Estimated by a model fitted to DFT

crystal; space group; case; theory; remark; result
rutile SnO2; P42/mnm; Ga–Ca defect pair (GaSn–CaSn); estimated HSE; shallow levels aren't counted; trap level E_t − E_v (-/2-) 1.51 eV
3C-SiC; -; C-vacancy-assisted migration of C-site Zr, doubly negative; estimated r²SCAN; -; migration barrier 4.8 eV
fluorite-type CoSi2; -; Si-vacancy-assisted migration of Si-site Mn; ML-predicted r²SCAN; -; migration barrier 1.88 eV
bixbyite In2O3; Ia-3; Ca on In's site next to S on O's site; estimated HSE; -; E_b (Ca(In)′ + S(O)•••• → (Ca(In)–S(O))•••, energy released on pairing) 2.25 eV
alpha-quartz SiO2; -; Na–F defect pair (NaSi–FO); estimated HSE; shallow levels aren't counted; trap level E_t − E_v (2+/+) 0.39 eV
argutite (GeO2); -; Nb–N defect pair (NbGe–NO); surrogate HSE; -; E_b (neutral defects, energy released on pairing) 2.21 eV
diamond cubic Si; Fd-3m; Li–Cl defect pair (Li(i)–Cl(Si)); estimated HSE; shallow levels aren't counted; trap level E_t − E_v (2+/+) 0.5 eV
fcc Ir; -; Ir-vacancy-assisted migration of Ir-site Pt; surrogate r²SCAN; -; migration barrier 2.55 eV